These calculated values have been blurred a little, so none is exact

At the approximate r2SCAN level, Hf migration by the interstitial mechanism in ZnTe (F-43m) (zinc-blende, charge +2) shows a migration barrier (in all three dimensions) of 1.33 eV.
At the approximate r2SCAN level, migration of interstitial chlorine in SiC (P63mc) (4H, charge +1) shows a hopping barrier for long-range diffusion (within the (0 0 1) plane) of 1.9 eV.
According to approximate HSE06, Fe in interstitial configuration [+1] in C (Fd-3m) (diamond-cubic, unpaired electrons: 1) has an energy barrier for diffusion (excluding formation) (in all three dimensions) of 1.34 eV.
At the approximate HSE06 level, the Li interstitial carrying total charge +1 in ZrO2 (P21/c) (monoclinic) shows a migration barrier (within the (1 0 0) plane) of 0.87 eV.